Surrogate-model predictions

When the Zr_Ge substitutional defect immediately neighbouring Cl on the O sublattice in rutile GeO2 is calculated with ML-estimated HSE06, the binding energy of the +1 complex is -0.02 eV.
When Al on Hf's site next to Re on Hf's site in monoclinic HfO2 is calculated with ML-predicted HSE06, the binding energy (positive if they attract) (Al_Hf(-1) + Re_Hf(-2) → Al_Hf–Re_Hf(-3)) is -0.22 eV.
When a vacancy on the W sublattice directly beside substitutional Se on the S site in 2H-WS2 is calculated with surrogate HSE06, the binding energy (positive if they attract) (Se_S(0) + v_W(-2) → Se_S–v_W(-2)) is 0.2 eV.
When Fe interstitial [+4] in HfZrO4 (Pc) (ordered ferroelectric) is calculated with ML-estimated r2SCAN, the rate-limiting migration barrier is 2.67 eV.
When Sb on Si's site next to Ti on Hf's site in hafnon, HfSiO4 is calculated with ML-predicted HSE06 (remark: shallow levels aren't counted), the ε(0/-2) referenced to the valence band edge is 5 eV.
We ran ML-estimated HSE06 on a Ge_Al substitution next to a Co atom at an interstitial site in rhombohedral LaAlO3 (remark: shallow levels aren't counted) and found that its thermodynamic charge transition level (+1/0) from the valence band is 4.68 eV.
We ran ML-estimated HSE06 on the +1 state of Sb on interstitial sites in tetragonal ZrO2 and found that its migration enthalpy is 1.24 eV.
We ran estimated r2SCAN on Hf migration by the interstitial mechanism in GaAs (F-43m) (zinc-blende, charge +4) and found that its migration enthalpy is 2.15 eV.
We ran surrogate HSE06 on the Fe_Ga-Nb_Ga complex in hexagonal GaN and found that its binding energy of the complex formed via Fe_Ga(-1) + Nb_Ga(0) → Fe_Ga–Nb_Ga(-1) is 0.38 eV.
We ran surrogate HSE06 on Te at a Si site paired with a Li_i interstitial in diamond cubic Si and found that its binding energy of the +3 complex is -0.74 eV.
We ran estimated r2SCAN on interstitial Ta diffusion in Y3Al5O12 (Ia-3d) (garnet, charge +1) and found that its migration barrier is 1.27 eV.
When Al at a La site next to substitutional Zn on the La sublattice in hexagonal La2O3 (P-3m1) is calculated with estimated HSE06, the E_B (neutral) is 0.33 eV.
We ran estimated HSE06 on diffusing W interstitials with charge +2 in SiC (F-43m) (3C) and found that its migration barrier is 2 eV.
We ran estimated r²SCAN on vanadium migration by the interstitial mechanism in ZnS (F-43m) (zinc-blende, charge +1) and found that its migration barrier is 1.05 eV.
When the F_O-S_O pair in θ-Al2O3 is calculated with surrogate HSE06, the binding energy with pair and constituents neutral is 0.47 eV.
When the Sb_In-H_i pair in bixbyite In2O3 (Ia-3) is calculated with ML-estimated HSE06, the binding energy (positive if they attract) (Fermi level at mid-gap) is -0.65 eV.
We ran ML-HSE06 on the N_As-Be_i pair in In0.5Ga0.5As, with In and Ga in alternate (001) planes (the real alloy is mostly random) and found that its binding energy (positive if they attract) (Fermi level at the valence band's top) is 0.3 eV.
We ran ML-estimated HSE06 on substitutional S on the N site next to the F_N substitutional defect in orthorhombic Si2N2O and found that its charge-neutral pair binding energy is 1.23 eV.
When Br migration by the interstitial mechanism in C (Fd-3m) (diamond-cubic, charge 0) is calculated with surrogate r2SCAN, the kinetic barrier to long-range diffusion is 4.95 eV.
When the first-neighbour pair formed by the Cl interstitial and Sc occupying one Ga site in β-Ga2O3 is calculated with ML-estimated HSE06, the neutral binding energy is 0.37 eV.
We ran estimated r2SCAN on Fe_i in charge state +4 in SnO2 (P42/mnm) (rutile) and found that its migration barrier is 1.19 eV.
When Al on In's site next to Cu on In's site in zinc-blende InP is calculated with ML-estimated HSE06 (remark: shallow levels aren't counted), the -1/-2 level relative to the VBM is 0.56 eV.
We ran ML-predicted r2SCAN on Zr substituting Zn and migrating via a Zn vacancy [0] in zinc-blende ZnTe and found that its migration barrier is 1.45 eV.
When F on interstitial sites in Ag (fcc) is calculated with surrogate r2SCAN, the migration barrier is 0.32 eV.